| formula | space group | case | functional | remark | result |
|---|---|---|---|---|---|
| orthorhombic Mn-Pd-Zn compound MnPd2Zn | Pmmm | (114)-oriented surface | ML-DFT-r2SCAN | - | WF 4.55 eV |
| amorphous Ge41As8Se51 | - | - | ML-r2SCAN+rVV10 | a learned potential made the glass | formation energy E_f -0.12 eV atom⁻¹ |
| triclinic Si24H26Cl4O4 | P-1 | - | ML-r2SCAN+rVV10 | - | m_h 2.67 m_e |
| tetragonal copper aluminum oxide (CuAlO2) | I-42d | interstitial Cu (Cu_i), under the most favorable growth conditions for the defect | ML-r2SCAN with HSE06 band edges | further charges may be stable | formation energy (E_F = E_g/2) 2.15 eV |
| Sn(100)/SrSnO3(010) interface | - | - | ML-r2SCAN+rVV10 | this method failed a lab check | interface separation energy 1.08 J/m2 |
| monoclinic SiBCNH3Cl5 | P21/m | (111)-oriented surface, from the bulk band edges | ML-DFT-HSE06 | - | ionization potential (IP) 8.11 eV |
| rhombohedral cobalt manganese nitride (CoMnN2) | R-3m | - | ML-DFT (LDA) | - | incompressibility 330 GPa |
| monoclinic gallium tantalum niobium oxide (Ga4TaNb3O16) | P2 | - | ML-DFT-HSE06 | - | estimated E_gap 4.39 eV |
| orthorhombic chromium iridium tungsten oxide (Cr4IrWO14) | Cmmm | - | ML-r2SCAN+U | - | formation enthalpy -1.86 eV atom⁻¹ |
| orthorhombic mercury magnesium sulfide (HgMg2S3) | Cmc21 | (100)-oriented surface | ML-r2SCAN+rVV10 | - | specific surface energy 0.55 J/m2 |
| trigonal Hf-Al-Ga-Co compound HfAl5Ga5Co | P3m1 | - | ML-DFT-r2SCAN | - | estimated E_gap 0.00 eV |
| tetragonal silver magnesium indium sulfide (AgMg2InS4) | I-42m | Zn-for-In substitution (Zn_In), under the most favorable growth conditions for the defect | ML-r2SCAN with HSE06 band edges | further charges may be stable | formation energy (E_F = E_g/2) 0.55 eV |
| rhombohedral titanium tantalum sulfide (Ti3TaS8) | R-3m | - | ML-r2SCAN+rVV10 | - | incompressibility 41.1 GPa |
| MnRuAl2 | P4/mmm | (001) surface | ML-DFT-PBEsol | - | WF 3.84 eV |
| AlxGa1−xAs (x = 0.25)/AlAs1−xSbx (x = 0.0625) heterojunction, (001) orientation, at the in-plane lattice constant of InP | - | - | ML-HSE06 with spin–orbit coupling | this method failed a lab check | valence band lineup (Al0.25Ga0.75As measured from AlAs0.9375Sb0.0625) 0.35 eV |
| triclinic NaAcNpCoSbSe5 | P-1 | - | ML-DFT-HSE06 | - | estimated E_gap 1.34 eV |